## TcTi9O15 (P-1), neutral O vacancy, O-rich
ML-r²SCAN results
formation energy: 5.55 eV

## YCo₄Zn₈ intermetallic (I4/mmm, tetragonal), neutral Y vacancy (VY), Y-rich
ML-r²SCAN results
formation energy: 3.14 eV